# Neural-network predictions for materials that may not exist (not simulated directly)

formula & symmetry & case & theory & remark & result \\
\hline
Ge1 N4 Si1 Sr2 & I-4 & - & ML-DFT-PBEsol & - & formation energy -1.0 eV atom⁻¹ \\
amorphous Si0.47Al0.37Y0.16O1.735 & - & - & ML-r2SCAN+rVV10 & a learned potential made the glass & density ρ 3.1 g/cm^3 \\
BaCa3Cu2O6 & Cm & - & ML-DFT-r2SCAN & - & conduction-band effective mass 2.4 m_0 \\
As4 Be1 Mg1 Sn2 & I-4 & Al_Sn center, in the growth limit that most favours this defect & ML-r2SCAN+rVV10 with HSE06 band edges & further charges may be stable & formation energy for E_F in the middle of the band gap 0.2 eV \\
Hf3SiC & Cmcm & (100) surface & ML-DFT-r2SCAN & - & work function 3.6 eV \\
fcc molybdenum & - & dilute Mg solute & ML-DFT-r2SCAN & - & solution energy referenced to the solute's elemental chemical potential 0.8 eV \\
fcc Pt(100)/cubic Li2AgSb(110) & - & - & ML-r2SCAN+rVV10 with HSE06 band edges & this method failed a lab check & Schottky barrier height for electrons 0.9 eV \\
Ba1 Ni1 O4 Sr1 & I4mm & - & ML-r2SCAN+U & - & Drude plasma frequency 2.0 eV \\